Estimates, from a fitted model

Columns: ML-estimated volume per atom [Å³]; ML-estimated bulk modulus [GPa]; ML-estimated characteristic Debye temperature [K]; ML-estimated Young's modulus [GPa]; ML-estimated formation enthalpy [eV per atom]
O13S2W2Yb2 (P-1, triclinic): 13.65 61 313 89 -2.36
MnAgP2O7: 11.88 74 394 86 -2.11
K2Hg2H2Cl4Br2O (Pc): 24.3 18 129 17.4 -1.16
KPrTl4Sn2Te7: 34.0 22 130 31.2 -0.61
Li3Fe2Ag3F12: 12.26 57 304 51 -2.32
Yb2Ga6Pd: 18.47 80 258 97 -0.61
PH5GaC5ClO: 13.16 12 236 15.3 -0.28
Ca2NdTaO6: 13.58 140 446 184 -3.46
C9K5Cl2TaAsO2: 20.5 22 228 28.6 -0.73
KTiSe2: 23.9 48 250 69 -1.43
Pr2Cu2GeO7: 12.69 120 419 157 -2.38
Sr2MoO3F4 (Cc): 14.36 63 332 79 -3.25
Sr2PtZrO6: 12.95 170 433 195 -2.73
Tb2ZrS5: 20.0 90 319 115 -2.14
ReHg2S3: 22.6 33 152 40.4 -0.32
Al2Te4Sn (I-42m): 31.3 24 180 37.5 -0.51